Neural-network predictions for known or invented materials (not simulated directly).

Compound & Symmetry & Case & Method & Remark & Result \\
\hline
amorphous Si91Y9 oxynitride with 9% N & - & - & an ML model of a learned potential & - & density ρ 2.5 g/cc \\
F-43m AlSb(110)/P21/c P2Te3(010) interface & - & - & ML-r²SCAN+rVV10 & this method failed a lab check & interface separation energy 0.4 J/m^2 \\
Ba4Sb2O9 & P63/m & - & ML-HSE06 hybrid DFT & - & predicted band gap Eg 4.8 eV \\
Zn2Ge2PbN4O12 & P1 & - & ML-HSE06 with spin-orbit coupling where it matters, over all directions & - & me* 4 m_0 \\
crystalline Nb3Au gate on ZrO2 & - & - & ML-r2SCAN meta-GGA & a learned potential made the glass; this method failed a lab check & gate electrode EWF 3.8 eV \\
Sr5P2Se2 & Ima2 & (110) surface & ML-r2SCAN meta-GGA & - & surface formation energy 0.6 J/m^2 \\
NiScO3H & P21/c & - & ML-r2SCAN meta-GGA & - & hole eff. mass 4 m_0 \\
monolayer SnS2/Al(111) & - & - & ML-r²SCAN+rVV10 & - & unrelaxed W_sep 6.7 J/m^2 \\
ReRh8 & I4/mmm & (112) surface & ML-r2SCAN meta-GGA & - & surface formation energy 2.6 J/m^2 \\
AgTlRbCl3 & P21/m & - & ML-r²SCAN and r²SCAN+rVV10 & - & ε_inf 3.3 \\
Bi2O(SO3)(SO4) & P21/c & - & ML-HSE06+D3 & - & formation energy from the elements -1.4 eV atom⁻¹ \\
RhCr & Pmma & (001) surface & ML-RPBE & - & RPBE adsorption energy of CO -1.6 eV \\
GaAu3BaS4 & Pna21 & - & ML-r2SCAN meta-GGA & - & formation energy from the elements -0.9 eV atom⁻¹ \\
W2CuSn & R-3m & - & ML-PBEsol with spin–orbit coupling & - & electron-phonon resistivity at 300 K 25 uOhm cm \\
CsC3N3Se3 & C2/c & - & ML-r²SCAN+rVV10 & - & formation energy from the elements 0.1 eV atom⁻¹ \\
C12H12Br3Te2Sb & C2 & - & ML-r²SCAN+rVV10 & - & shear modulus G 5 GPa \\